Rough figures, taken from calculations and perturbed at random.

Entry for Mg on Cu's site next to Na on Cu's site in Cu2O (Pn-3m) (remark: the host may rearrange around Mg_Cu–Na_Cu(0)): approximate HSE pair binding energy (neutral defects, positive = bound) = 0.09 eV.
Note on As in Ti at 900 K: E_seg at the most stable site with approximate r²SCAN is about -0.5 eV.
Based on approximate HSE, the pair binding energy (neutral defects, positive = bound) for Al on Zr's site next to Sc on Zr's site in monoclinic ZrO2 (P21/c) (remark: the host may rearrange around Al_Zr–Sc_Zr(0)) is estimated at about 1.17 eV.
Estimated upper-bound estimate of the three-dimensional migration energy barrier for C diffusing interstitially in tetragonal ZrSiO4 (I4_1/amd, zircon-type, charge state +4) (approximate r²SCAN): about 2.7 eV.
The metastable (3+/2+) CTL below the CBM obtained with approximate HSE for Zr on Ga's site next to a vacancy of O in beta-Ga2O3 (C2/m) (remark: Zr_Ga–v_O(+3) has rearranged away from the named sites) is about 1.3 eV.
Note on a Ga0.75Al0.25As/GaP0.25As0.75 heterostructure on a (001) GaAs substrate: valence band offset ΔE_v (positive if lower in GaAs0.75P0.25) with approximate HSE06 with spin–orbit coupling is about -0.16 eV.
In this work, the pair binding energy (Ge_Al^+ + Ti_Al^+ → (Ge_Al-Ti_Al)^2+, positive = bound) for a defect pair of a Ge-for-Al substitution and a Ti-for-Al substitution in sapphire (Al2O3) at the approximate r²SCAN level is about -0.3 eV.
For the segregation energy from bulk Ge of the Si0.5Ge0.5/Ge(001) heterojunction with H incorporated interstitially at the interface (sheet concentration of 1.55×10¹⁴ atoms/cm²) (remark: the alloy is an ordered stand-in), approximate r²SCAN yields about -0.15 eV.
Density functional theory with approximate PBE0 puts the (3+/+) CTL above the VBM for Cl on O's site next to Hf on Zr's site in monoclinic ZrO2 (P21/c) (remark: Cl_O–Hf_Zr(+3) has rearranged away from the named sites; the host may rearrange around Cl_O–Hf_Zr(+3)) at about 0.9 eV.
